Neural-network predictions for known or invented materials (not first-principles results)

* Fe2Se3S [Pm], Se on Fe's site, in the growth that favours it most: ML-r2SCAN with HSE06 band edges (remark: further charges may be stable) formation energy with the Fermi level at midgap 2.0 eV
* GeSiS4 [#82], Ge interstitial, at the defect's most favorable μ limit: ML-r2SCAN with HSE06 band edges (remark: further charges may be stable) formation energy with the Fermi level at midgap 2.0 eV
* ZrSn15S32 [#166], Li interstitial: an ML model of the study of a defect (r2SCAN, against HSE06's band edges) (remark: further charges may be stable) energy of formation of the defect with the Fermi energy at the gap centre, in the growth limit that favours it -0.6 eV
* KHS2O7 [#14], O interstitial, at the defect's most favorable μ limit: ML-r2SCAN with HSE06 band edges (remark: further charges may be stable) formation energy with the Fermi level at midgap 1.9 eV
* K5In4Br9 [#139], H interstitial: an ML model of the study of a defect (r2SCAN+rVV10, against HSE06's band edges, with one trapped carrier's self-interaction removed) (remark: further charges may be stable) energy of formation of the defect with the Fermi energy at the gap centre, in the growth limit that favours it 1.5 eV
* MgZn3S4 [P-43m], interstitial Zn, in the growth that favours it most: ML-r2SCAN with HSE06 band edges (remark: further charges may be stable) formation energy with the Fermi level at midgap 1.8 eV
* Cd3ZnSe4 [#215], Gd substituting for Cd: an ML model of the study of a defect (r2SCAN, against HSE06's band edges) (remark: further charges may be stable) energy of formation of the defect with the Fermi energy at the gap centre, in the growth limit that favours it 0.5 eV
* ZnP2O4 [#14], missing P atom, at the defect's most favorable μ limit: ML-r2SCAN+rVV10 with HSE06 band edges (remark: further charges may be stable) formation energy with the Fermi level at midgap 2.6 eV
* AgCdAlTe3 [#8], N substituting for Te, at the defect's most favorable μ limit: ML-r2SCAN+rVV10 with HSE06 band edges (remark: further charges may be stable) formation energy with the Fermi level at midgap 2.8 eV
* In2Al2SnTe4 [#5], Sb substituting for Sn, at the defect's most favorable μ limit: ML-r2SCAN+rVV10 with HSE06 band edges (remark: further charges may be stable) formation energy with the Fermi level at midgap 0.7 eV
* Ca2SiO4 [#122], missing Ca atom, at the defect's most favorable μ limit: ML-r2SCAN with HSE06 band edges (remark: further charges may be stable) formation energy with the Fermi level at midgap 0.7 eV
* BaB2Se4 [#9], Li substituting for Ba, at the defect's most favorable μ limit: ML-r2SCAN+rVV10 with HSE06 band edges (remark: further charges may be stable) formation energy with the Fermi level at midgap 0.2 eV
* BaAgSb [#194], Pt substituting for Ag, at the defect's most favorable μ limit: ML-r2SCAN+rVV10 with HSE06 band edges (remark: further charges may be stable) formation energy with the Fermi level at midgap 0.7 eV
* Cu2HgSiSe2S2 [#42], missing S atom, at the defect's most favorable μ limit: ML-r2SCAN with HSE06 band edges (remark: further charges may be stable) formation energy with the Fermi level at midgap 1.2 eV
* K2PtTeSe [#44], K-on-Te antisite defect, at the defect's most favorable μ limit: ML-r2SCAN+rVV10 with HSE06 band edges (remark: further charges may be stable) formation energy with the Fermi level at midgap 2.2 eV
* Sc3Ga5O12 [#230], Hg substituting for Ga, at the defect's most favorable μ limit: ML-r2SCAN with HSE06 band edges (remark: further charges may be stable) formation energy with the Fermi level at midgap 1.9 eV
* Zr2SnSiO8 [#82], H interstitial: an ML model of the study of a defect (r2SCAN, against HSE06's band edges) (remark: further charges may be stable) energy of formation of the defect with the Fermi energy at the gap centre, in the growth limit that favours it 0.8 eV
* MgCd2S3 [#36], missing Mg atom, at the defect's most favorable μ limit: ML-r2SCAN+rVV10 with HSE06 band edges (remark: further charges may be stable) formation energy with the Fermi level at midgap 2.2 eV
* Sc2Mo3O12 [#225], missing O atom, at the defect's most favorable μ limit: ML-r2SCAN with HSE06 band edges (remark: further charges may be stable) formation energy with the Fermi level at midgap 0.7 eV
* Ga4SiO8 [#12], H interstitial, at the defect's most favorable μ limit: ML-r2SCAN with HSE06 band edges (remark: further charges may be stable) formation energy with the Fermi level at midgap 0.3 eV
* Mg3TiO5 [Cmcm], Mg vacancy, in the growth that favours it most: ML-r2SCAN with HSE06 band edges (remark: further charges may be stable) formation energy with the Fermi level at midgap 1.2 eV
* Zn2TeSe [#115], Sb substituting for Te: an ML model of the study of a defect (r2SCAN+rVV10, against HSE06's band edges, with one trapped carrier's self-interaction removed) (remark: further charges may be stable) energy of formation of the defect with the Fermi energy at the gap centre, in the growth limit that favours it 0.5 eV
* Cs4CaIn2As4 [#49], Se substituting for As, at the defect's most favorable μ limit: ML-r2SCAN with HSE06 band edges (remark: further charges may be stable) formation energy with the Fermi level at midgap 0.6 eV
* AgInSe2 [#122], Sm substituting for In, at the defect's most favorable μ limit: ML-r2SCAN+rVV10 with HSE06 band edges (remark: further charges may be stable) formation energy with the Fermi level at midgap 1.2 eV
* Y4N2Te3 [#12], Y-on-Te antisite defect: an ML model of the study of a defect (r2SCAN, against HSE06's band edges) (remark: further charges may be stable) energy of formation of the defect with the Fermi energy at the gap centre, in the growth limit that favours it 2.1 eV
* CdGeAs2 [I-42d], Nb on Ge's site, in the growth that favours it most: ML-r2SCAN+rVV10 with HSE06 band edges (remark: further charges may be stable) formation energy with the Fermi level at midgap 2.0 eV
* Bi4Cu4S9 [#62], I substituting for S, at the defect's most favorable μ limit: ML-r2SCAN with HSE06 band edges (remark: further charges may be stable) formation energy with the Fermi level at midgap 1.1 eV
* MgBeSn2As4 [#82], vanadium substituting for Sn, at the defect's most favorable μ limit: ML-r2SCAN+rVV10 with HSE06 band edges (remark: further charges may be stable) formation energy with the Fermi level at midgap 1.5 eV
* SiAs [P63/mmc], interstitial H: an ML model of the study of a defect (r2SCAN+rVV10, against HSE06's band edges) (remark: further charges may be stable) energy of formation of the defect with the Fermi energy at the gap centre, in the growth limit that favours it 1.7 eV
* BaOsF6 [R-3], Ba on Os's site, in the growth that favours it most: ML-r2SCAN with HSE06 band edges (remark: further charges may be stable) formation energy with the Fermi level at midgap 3.6 eV
* Na2PO3Cl [C2/c], Cl on O's site, in the growth that favours it most: ML-r2SCAN with HSE06 band edges (remark: further charges may be stable) formation energy with the Fermi level at midgap 1.8 eV
* AgCuZnSnSe4 [I-4], Li on Zn's site, in the growth that favours it most: ML-r2SCAN+rVV10 with HSE06 band edges (remark: further charges may be stable) formation energy with the Fermi level at midgap 0.3 eV